Calculated results with some random noise added

Au on Si's site next to interstitial H in diamond cubic Si in Fd-3m was studied in approximate DFT-HSE06, where its binding energy (positive if they attract) (between neutral defects) equals 1.29 eV. Within approximate DFT-HSE06, a Mg-for-Ga substitution complexed with a Mn-for-Ga substitution (Mg_Ga–Mn_Ga) in GaN is found to have a binding energy (positive if they attract) (Fermi level at the valence band's top) of 1.03 eV. A Hf-for-Y substitution complexed with a N-for-O substitution (Hf_Y–N_O) in cubic Y2O3 was studied in approximate DFT-HSE06, where its binding energy (positive if they attract) (between neutral defects) equals 3.18 eV. Within approximate DFT-HSE06, Na on Ca's site next to a vacancy of Ca in CaF2 in Fm-3m (remark: Na_Ca–v_Ca(-3) may not be converged) is found to have a binding energy (positive if they attract) (Fermi level at the conduction band's bottom) of -1.23 eV. A Mg-for-Zr substitution complexed with a Ta-for-Zr substitution (Mg_Zr–Ta_Zr) in baddeleyite (ZrO2) was studied in approximate DFT-HSE06 (remark: the host may rearrange around Mg_Zr–Ta_Zr(+2); the host may rearrange around Mg_Zr(+1)), where its binding energy (positive if they attract) (Mg_Zr(+1) + Ta_Zr(+1) → Mg_Zr–Ta_Zr(+2)) equals 0.32 eV. A vacancy of B next to a vacancy of N in h-BN in P63/mmc was studied in approximate DFT-HSE06 (remark: v_B can rearrange into a lower defect), where its binding energy (positive if they attract) (v_B(-1) + v_N(0) → v_B–v_N(-1)) equals 5.86 eV. Within approximate DFT-HSE06, Ta on W's site next to a vacancy of W in 2H-WSe2 in P63/mmc is found to have a binding energy (positive if they attract) (Ta_W(-1) + v_W(0) → Ta_W–v_W(-1)) of 0.47 eV. Be on Ga's site next to a vacancy of Ga in zinc-blende GaAs in F-43m was studied in approximate DFT-HSE06 (remark: Be_Ga–v_Ga(0) can rearrange into a lower defect; the host may rearrange around Be_Ga–v_Ga(0); Be_Ga–v_Ga can rearrange into a lower defect; v_Ga can rearrange into a lower defect), where its binding energy (positive if they attract) (between neutral defects) equals 0.54 eV. Within approximate DFT-HSE06, an O-for-N substitution complexed with an interstitial H atom (O_N–H_i) in β-Si3N4 in P63/m (remark: the host may rearrange around O_N(-1)) is found to have a binding energy (positive if they attract) (O_N(-1) + H_i(-1) → O_N–H_i(-2)) of -0.48 eV. Within approximate DFT-HSE06, a Na-for-Cd substitution complexed with a P-for-Te substitution (Na_Cd–P_Te) in CdTe is found to have a binding energy (positive if they attract) (Na_Cd(-1) + P_Te(-1) + h⁺ → Na_Cd–P_Te(-1)) of 0.69 eV. Within approximate DFT-HSE06, Ga on Al's site next to a vacancy of Al in wurtzite AlN in P63mc (remark: Ga_Al–v_Al can rearrange into a lower defect; v_Al can rearrange into a lower defect) is found to have a binding energy (positive if they attract) (between neutral defects) of 0.45 eV. A Cl-for-S substitution complexed with a S vacancy (Cl_S–V_S) in 2H-MoS2 was studied in approximate DFT-HSE06 (remark: Cl_S–v_S(+1) has its parts in two layers), where its binding energy (positive if they attract) (Fermi level at the valence band's top) equals 0.22 eV. A substitutional Si dopant complexed with a substitutional Sn dopant (Si_C–Sn_C) in diamond (C) was studied in approximate DFT-HSE06, where its binding energy (positive if they attract) (Si_C(0) + Sn_C(0) + h⁺ → Si_C–Sn_C(+1)) equals -2.09 eV. Within approximate DFT-HSE06, a Li-for-Ga substitution complexed with a Zr-for-Ga substitution (Li_Ga–Zr_Ga) in beta-Ga2O3 in C2/m is found to have a binding energy (positive if they attract) (Fermi level at the conduction band's bottom) of 0.96 eV. Within approximate DFT-HSE06, a C-for-O substitution complexed with a Si-for-Al substitution (C_O–Si_Al) in alpha-Al2O3 (remark: C_O–Si_Al(+5) has rearranged away from the named sites; C_O–Si_Al(+5) may not be converged; the host may rearrange around C_O–Si_Al(+5); C_O(+4) may not be converged) is found to have a binding energy (positive if they attract) (C_O(+4) + Si_Al(+1) → C_O–Si_Al(+5)) of -0.86 eV. Within approximate DFT-HSE06, a Cl-for-S substitution complexed with a W vacancy (Cl_S–V_W) in 2H-WS2 is found to have a binding energy (positive if they attract) (Cl_S(+1) + v_W(-2) → Cl_S–v_W(-1)) of 2.6 eV.